crystal; symmetry; functional; predicted band gap [eV]
KRa3NbO6; R-3c, No. 167; ML-DFT-HSE06; 4.38
ZnCN2 (zinc cyanamide); Amm2, No. 38; ML-DD-r²SCANH with spin-orbit coupling; 4.91
Na3Cu2Cl7; I4/mmm; ML-DFT-HSE06; 0.00
CaAl2S3; C2/m, No. 12; ML-DD-RSH-CAM with spin-orbit coupling; 3.20
Mn3VZnO8; R-3m, No. 166; ML-GW (G0W0@r²SCAN); 1.49
Sr4SnO6; R-3c; ML-DFT-HSE06; 4.67
Na3Sr2NpO6; C2/m; ML-DFT-HSE06; 3.16
HfSb2O6; P42/mnm; ML-DFT-HSE06; 0.71